Estimated by a model fitted to DFT

Q: What does ML-estimated r2SCAN+rVV10 give for orthorhombic Bi2MoO6(110)/cubic CaS(100)?
A: The work of separation is 0.7 J/m².

Q: What does ML-estimated r2SCAN+rVV10 give for CrB-type TaB(010)/trigonal Ni2In3(10-10)?
A: The work of separation is 4.4 J/m².